Values estimated by a neural network for materials that may not exist (not calculations)

Q: What does ML-r2SCAN give for a-Fe71Co14B15 (at.%) (remark: a learned potential made the glass)?
A: The energy of formation is 0.05 eV/atom.

Task: estimate the ML-r2SCAN+rVV10 result for melt-quenched amorphous Te86S14 (at.%) (remark: a learned potential made the glass).
Answer: energy of formation 0.13 eV/atom

Task: estimate the ML-r2SCAN+rVV10 result for melt-quenched amorphous Hf67Si22N11 (at.%, 2.196 g/cc) (remark: a learned potential made the glass).
Answer: energy of formation -0.63 eV/atom

Task: estimate the ML-r2SCAN+rVV10 result for melt-quenched amorphous SiO2–La2O3–HfO2–TiO2 (53.1 mol% SiO2, 13 mol% La2O3, 16.9 mol% HfO2, 16.9 mol% TiO2) (remark: a learned potential made the glass).
Answer: energy of formation -3.33 eV/atom

Task: estimate the ML-r2SCAN+rVV10 result for melt-quenched amorphous Ta2O5–Y2O3–P2O5 (50 mol% Ta2O5, 42 mol% Y2O3, 8 mol% P2O5) (remark: a learned potential made the glass).
Answer: energy of formation -3.36 eV/atom

Q: What does ML-r2SCAN+rVV10 give for melt-quenched amorphous H26N44Si30 (2.274 g/cc) (remark: a learned potential made the glass)?
A: The energy of formation is -0.83 eV/atom.

Q: What does ML-r2SCAN+rVV10 give for melt-quenched amorphous Hf0.57La0.32Ti0.11ON0.56 (remark: a learned potential made the glass)?
A: The energy of formation is -2.96 eV/atom.

Task: estimate the ML-r2SCAN+rVV10 result for amorphous Sb17Ge38Te45 (remark: a learned potential made the glass).
Answer: energy of formation 0.08 eV/atom